Wherever a method is named below, the value is a machine-learned estimate of what it would give, not a calculation or measurement. Some random noise has been added.

Based on estimated HSE06, the binding energy (neutral pair relative to its separate neutral parts, positive if bound) for a single B atom replacing Al directly beside substitutional O on the As site in zinc-blende AlAs is estimated at 0.8 eV.
Estimated HSE06 puts the neutral-pair binding energy (positive when the pair is more stable than its separate neutral parts) for Sn substituting for In and substitutional Hf on the In site in adjacent positions in the zinc-blende InP lattice at 0.0 eV.
For one Cl atom in place of a host S atom directly beside Cl at a site normally held by S in zinc-blende ZnS, the neutral complex binding energy at the estimated HSE06 level of theory is 0.4 eV.
With estimated HSE06, the neutral binding energy (referenced to the two isolated neutral defects, positive if pairing is favoured) for the Pt interstitial and Cd on the Ca sublattice in adjacent positions in the fluorite CaF2 lattice is about 1.8 eV.
Going by estimated HSE06, the pairwise binding energy for Sn substituting for Mo in the first coordination shell of Li at a site normally held by Mo in monolayer MoS2 (remark: all defects neutral) should be 0.87 eV.
Estimated HSE06 predicts the neutral-state binding energy for interstitial Pd as a nearest neighbour of the Ni_i defect in GaP to be 0.80 eV.
Using estimated HSE06, we find that the neutral-pair binding energy (positive when the pair is more stable than its separate neutral parts) for a pair of adjacent defects in α-Al2O3 comprising one Zr atom in place of a host Al atom and a single N atom replacing O is 5.5 eV.
